Estimates, from a fitted model

# ML-estimated band gap energy [eV]
WN0.1O1.9 (space group P63/mmc), 1.1
SrSnAs2, 0.72
MoS1.79Se0.21, 1.8
LiNdS2, 3.0
Ti3Br8, 1.5
Cu3La2O6, 1.3
CuBi(AsSe3)2, 0.9
Ga0.89Sb1.11Se0.015, 0.60
B2Se3 (space group P21/c), 2.3
BeGa1.9In0.1S4, 3.7
As2SeS2Br6, 2.1
Ni3Ag8Ge3Bi2Se16, 0.8
S3W, 1.6
rhombohedral NaIn0.93Fe0.07O2 (space group R-3m, rhombohedral), 3.1
CoAl24O39, 5.2
CsAlZnTe3, 2.4
In6Te10Si, 1.0
cubic dicesium selenide (Cs2Se) (space group Fm-3m, cubic), 3.1
orthorhombic CeNbRh2Sb2 (space group Pmn21, orthorhombic), 0.56
Ba0.99Mg0.01LaAgTe3, 1.6
BiHgAgS3, 1.4
Sr2Bi1.9Sb0.1Te3O2, 0.9
Ba2MnSi2S6O, 3.6
Na3H2Te2NO7, 3.8